* orthorhombic PbSn$_{2}$O$_{5}$ [Pnma]: ML-DFT (r2SCAN) electronic dielectric permittivity ε$_{el}$ (r2SCAN meta-GGA) 4.7
* Si2Se3 [Cmcm]: ML-hybrid DFT (HSE06) electronic contribution to the dielectric constant 5.4
* Sr2ZnO3 [Immm]: ML-DFT (r2SCAN) electronic contribution to the dielectric constant 4.0
* triclinic Sm$_{3}$AuO$_{6}$ [P$\bar{1}$]: ML-r²SCANh electronic contribution to the dielectric constant 4.5
* orthorhombic MoB$_{2}$O$_{6}$ [Pnma]: ML-r²SCAN+U and HSE06 electronic contribution to the dielectric constant 3.4
* monoclinic Fe$_{3}$ScO$_{6}$ [P2/m]: ML-r²SCAN+U and HSE06 electronic contribution to the dielectric constant 5.1
* cubic KMgAlO$_{3}$ [P2$_{1}$3]: ML-hybrid DFT (HSE06) electronic contribution to the dielectric constant 2.5
* rhombohedral Rb$_{2}$KVF$_{6}$ [R$\bar{3}$m]: ML-r²SCAN+U and HSE06 electronic contribution to the dielectric constant 2.1
* triclinic Be$_{6}$Ge$_{2}$SiO$_{12}$ [P$\bar{1}$]: ML-hybrid DFT (HSE06) electronic contribution to the dielectric constant 2.9
* BaMg(CO3)2 [R-3]: ML-hybrid DFT (HSE06) electronic contribution to the dielectric constant 2.6
* Cs2PtTe2 [Cmmm]: ML-DFT (r2SCAN) electronic dielectric permittivity ε$_{el}$ (r2SCAN meta-GGA) 6.2
* LiY2Se2S2 [P21/c]: ML-DFT (r2SCAN) electronic contribution to the dielectric constant 6.9